CsAu3In4 (space group P4/mmm) by ML-r2SCAN => shear modulus 13.5 GPa
rhombohedral Hf6CrN3 (space group R3, rhombohedral) by ML-r2SCAN => shear modulus 106 GPa
trigonal Ca2Y3Ag4Rh2 (space group P-3m1, trigonal) by ML-r2SCAN => shear modulus 20.1 GPa
orthorhombic Mg2ZrZn4InIr3 (space group Pmm2, orthorhombic) by ML-r2SCAN => shear modulus 53 GPa
rhombohedral Ti21V21Tc3Pt14Au2 (space group R32, rhombohedral) by ML-r2SCAN => shear modulus 98 GPa
tetragonal CeCoP3 (space group I4mm, tetragonal) by ML-PBEsol => shear modulus 77 GPa
rhombohedral Na2AuIn2 (space group R-3m, rhombohedral) by ML-r2SCAN => shear modulus 14.6 GPa
hexagonal Ga2TiNbCrN3 (space group P6_3mc, hexagonal) by ML-PBEsol => shear modulus 109 GPa